{"compound": "monolayer SnS2 contacted by Sb(01-12)", "method": "ML-r2SCAN+rVV10", "unrelaxed interfacial cleavage energy [J m⁻²]": 0.3}
{"compound": "monolayer GaTe contacted by CoSi2(111)", "method": "ML-r2SCAN+rVV10", "unrelaxed interfacial cleavage energy [J m⁻²]": 0.3}
{"compound": "monolayer HfSe2 contacted by HfSiS", "method": "ML-r2SCAN+rVV10", "unrelaxed interfacial cleavage energy [J m⁻²]": 0.3}
{"compound": "monolayer Bi2Te3 contacted by Ru(0001)", "method": "ML-r2SCAN+rVV10", "unrelaxed interfacial cleavage energy [J m⁻²]": 1.9}
{"compound": "monolayer PdSe2 on Td-WTe2", "method": "ML-r2SCAN+rVV10", "unrelaxed interfacial cleavage energy [J m⁻²]": 0.3}
{"compound": "monolayer arsenene contacted by VTe2", "method": "ML-r2SCAN+rVV10", "unrelaxed interfacial cleavage energy [J m⁻²]": 0.3}
{"compound": "monolayer Bi2Se3 contacted by As(01-12)", "method": "ML-r2SCAN+rVV10", "unrelaxed interfacial cleavage energy [J m⁻²]": 0.3}
{"compound": "monolayer TiS3 on Ta(111)", "method": "ML-r2SCAN+rVV10", "unrelaxed interfacial cleavage energy [J m⁻²]": 6.7}
{"compound": "monolayer SnS contacted by Ru(10-11)", "method": "ML-r2SCAN+rVV10", "unrelaxed interfacial cleavage energy [J m⁻²]": 3.2}
{"compound": "monolayer PbI2 contacted by Sb(0001)", "method": "ML-r2SCAN+rVV10", "unrelaxed interfacial cleavage energy [J m⁻²]": 0.2}
{"compound": "monolayer WSSe (S side down) contacted by Td-WTe2", "method": "ML-r2SCAN+rVV10", "unrelaxed interfacial cleavage energy [J m⁻²]": 0.3}
{"compound": "monolayer HfS2 contacted by Rh(111)", "method": "ML-r2SCAN+rVV10", "unrelaxed interfacial cleavage energy [J m⁻²]": 1.6}